| Formula | Space group | Functional | Result |
|---|---|---|---|
| NaLi2BO3 | Fdd2 | ML-r2SCAN | predicted energy gap 5.1 eV |
| Ca3Ga2P4 | C2/c | ML-r2SCAN+rVV10 | lattice contribution to the thermal conductivity at 300 K (directional average, single isotope per element, r2SCAN + BTE) 2.5 W/mK |
| Ac4GeSe3 (112) | I4/mmm | ML-r2SCAN+rVV10 | work function 2.4 eV |
| ZnCo3S8 | P63/mmc | ML-r2SCAN | bulk modulus K 98 GPa |